## non-crystalline Zr0.63Al0.19Y0.09La0.09O1.815
ML-r2SCAN results
remark: a learned potential made the glass
static dielectric constant: 20.9